Estimated by a model fitted to DFT

{"compound": "tetragonal Sn(100) on top of orthorhombic P(010)", "method": "estimated r2SCAN+rVV10", "remark": "this method failed a lab check: work of separation", "work of separation per unit area [J/m2]": 0.48}
{"compound": "tetragonal BaMoO4(001) on top of cubic AlP(110)", "method": "estimated r2SCAN+rVV10", "work of separation per unit area [J/m2]": 0.88}
{"compound": "trigonal CdAs2O6(10-10) on top of cubic Rb2SnCl6(100)", "method": "estimated r2SCAN+rVV10", "work of separation per unit area [J/m2]": 0.35}
{"compound": "cubic BaNbO3(100) on top of double perovskite Ca3WO6(001)", "method": "estimated r2SCAN+rVV10", "remark": "this method failed a lab check: work of separation", "work of separation per unit area [J/m2]": 2.83}